Machine-learning estimates, not calculations

1. SrTl(100) [Pm-3m]/Ba<sub>3</sub>In<sub>2</sub>O<sub>6</sub>(001) [I4/mmm] interface: estimated r2SCAN+rVV10 (remark: this method failed a lab check: work of separation) separation work 1.46 J/m2
2. PdCu<sub>3</sub>(100) [Pm-3m]/LaCuO<sub>3</sub>(11-20) [R-3c] interface: estimated r2SCAN+rVV10 separation work 2.58 J/m2
3. V<sub>2</sub>B<sub>3</sub>(010) [Cmcm]/MgAl<sub>2</sub>C<sub>2</sub>(0001) [P-3m1] interface: estimated r2SCAN+rVV10 (remark: this method failed a lab check: work of separation) separation work 3.12 J/m2
4. Pd(111)/K-ended KMgF<sub>3</sub>(001) (cubic perovskite type) interface: estimated r2SCAN+rVV10 (remark: this method failed a lab check: a work of adhesion's change between two substrates) ideal work of separation (W<sub>sep</sub>) 0.38 J/m2
5. Ba<sub>3</sub>V<sub>2</sub>O<sub>8</sub>(0001) [R-3m]/Ga<sub>2</sub>O<sub>3</sub>(0001) [R-3c] interface: estimated r2SCAN+rVV10 separation work 1.39 J/m2
6. P6/mmm VB2(10-11) on P63/mmc InGaO3(0001): estimated r2SCAN+rVV10 (remark: this method failed a lab check: work of separation) separation work 1.47 J/m2
7. P63/mmc WSe2(0001) on R-3 BaSnF6(11-20): estimated r2SCAN+rVV10 separation work 0.26 J/m2
8. SrZrO<sub>3</sub>(010) [Pnma]/Zn<sub>3</sub>P<sub>2</sub>(001) [P4<sub>2</sub>/nmc] interface: estimated r2SCAN+rVV10 separation work 1.08 J/m2
9. Ce(001)/TaN(10−11) (ε-TaN structure) interface: estimated r2SCAN+rVV10 (remark: this method has passed no lab check, and failed one on pairs that react) ideal work of separation (W<sub>sep</sub>) 3.29 J/m2
10. Mo<sub>3</sub>B<sub>2</sub>(201) [P4/mbm]/Ag(100) [Fm-3m] interface: estimated r2SCAN+rVV10 separation work 2.53 J/m2
11. Cs<sub>2</sub>HgO<sub>2</sub>(101) [I4/mmm]/GeSb<sub>2</sub>Te<sub>4</sub>(0001) [R-3m] interface: estimated r2SCAN+rVV10 separation work 0.2 J/m2
12. Fm-3m CdF2(111) on P63/mmc Li3P(0001): estimated r2SCAN+rVV10 separation work 0.82 J/m2
13. NiS(11-20) [R3m]/RuAl(100) [Pm-3m] interface: estimated r2SCAN+rVV10 separation work 3.72 J/m2
14. LaCd(100) [Pm-3m]/LaTe(100) [Fm-3m] interface: estimated r2SCAN+rVV10 separation work 1.15 J/m2
15. CdTe(100) [F-43m]/BaCeO<sub>3</sub>(010) [Pnma] interface: estimated r2SCAN+rVV10 separation work 0.85 J/m2
16. V(110) [Im-3m]/IrAs<sub>3</sub>(100) [Im-3] interface: estimated r2SCAN+rVV10 (remark: this method failed a lab check: work of separation) separation work 3.74 J/m2
17. MoO<sub>2</sub>(001) [P4<sub>2</sub>/mnm]/SrO(100) [Fm-3m] interface: estimated r2SCAN+rVV10 (remark: this method failed a lab check: work of separation) separation work 1.67 J/m2
18. NbO(100) [Pm-3m]/Si(100) [Fd-3m] interface: estimated r2SCAN+rVV10 (remark: this method failed a lab check: work of separation) separation work 3.26 J/m2
19. Hf(0001) [P6<sub>3</sub>/mmc]/Pd<sub>7</sub>Se<sub>4</sub>(110) [P2<sub>1</sub>2<sub>1</sub>2] interface: estimated r2SCAN+rVV10 separation work 4.16 J/m2
20. NbP(101) [I4<sub>1</sub>md]/ZnSe(110) [F-43m] interface: estimated r2SCAN+rVV10 (remark: this method failed a lab check: work of separation) separation work 1.07 J/m2
21. Fm-3m HoN(100) on P-421m BaTe3(001): estimated r2SCAN+rVV10 separation work 0.5 J/m2
22. Pnnm CuSe2(001) on P-31c Ti3O(0001): estimated r2SCAN+rVV10 separation work 4.18 J/m2
23. Ti(10-10) [P6<sub>3</sub>/mmc]/ZrC(100) [Fm-3m] interface: estimated r2SCAN+rVV10 separation work 3.21 J/m2
24. Fd-3m LiGa(111) on P-3m1 SrMg2As2(0001): estimated r2SCAN+rVV10 (remark: this method failed a lab check: work of separation) separation work 1.27 J/m2
25. Bi(0001) [R-3m]/VIr<sub>3</sub>(111) [Pm-3m] interface: estimated r2SCAN+rVV10 separation work 1.62 J/m2
26. Ta<sub>2</sub>AlC(0001) [P6<sub>3</sub>/mmc]/PtSe<sub>2</sub>(0001) [P-3m1] interface: estimated r2SCAN+rVV10 separation work 2.32 J/m2
27. LaSn<sub>3</sub>(111) [Pm-3m]/CaIr<sub>2</sub>P<sub>2</sub>(0001) [P3<sub>2</sub>21] interface: estimated r2SCAN+rVV10 (remark: this method failed a lab check: work of separation) separation work 2.02 J/m2
28. LaZn(111) [Pm-3m]/CoPt(001) [P4/mmm] interface: estimated r2SCAN+rVV10 separation work 3.57 J/m2
29. TiC(100) [Fm-3m]/RbTmO<sub>2</sub>(0001) [R-3m] interface: estimated r2SCAN+rVV10 (remark: this method failed a lab check: work of separation) separation work 0.29 J/m2
30. CuAu(101)/Pt-ended PtCoO<sub>2</sub>(0001) (delafossite type) interface: estimated r2SCAN+rVV10 (remark: this method has passed no lab check, and failed one on pairs that react) ideal work of separation (W<sub>sep</sub>) 4.22 J/m2
31. NiSb(10-11) [P6<sub>3</sub>/mmc]/Cu<sub>6</sub>Sn<sub>5</sub>(001) [C2/c] interface: estimated r2SCAN+rVV10 separation work 2.16 J/m2
32. PtSn<sub>2</sub>(111) [Fm-3m]/SrMoO<sub>4</sub>(001) [I4<sub>1</sub>/a] interface: estimated r2SCAN+rVV10 (remark: this method failed a lab check: work of separation) separation work 0.4 J/m2